Task: estimate the ML-r2SCAN and r2SCAN+rVV10 result for RbAs₇ in Pbcm.
Answer: birefringence 0.598

Task: estimate the ML-r2SCAN result for CuNaAs in Pnma.
Answer: interband ε2 (0.75 eV) 16.2